Machine-learning estimates for real and hypothetical materials.

With ML-r²SCAN, we obtain for Ag2GeP2 (C2/m, #12) a width of the hyperbolic region of 0.001 eV.
Calculations on Sr4HgGeAu2 (P-3m1) with ML-r²SCAN yield a ħω_p (intraband, unscreened) of 2.55 eV.
With ML-r²SCAN, we obtain for Pd5Au2As (I4/mcm, #140) a ħω_p (intraband, unscreened) of 4.03 eV.
With ML-PBEsol, we obtain for HfZr2Ni2Ge3Rh (Cmcm) an atomic volume of 15.6 Å³/atom.